## Mg4AgAl5 [P4/mmm]
ML-r²SCAN results
C13: 49 GPa

## CaCoZnP [P4/nmm]
ML-r²SCAN results
C13: 36 GPa

## PrPtGa [Pnma]
ML-r²SCAN results
C13: 86 GPa

## MgIn4(PO4)4 [P-1]
ML-r²SCAN+U results
C13: 62 GPa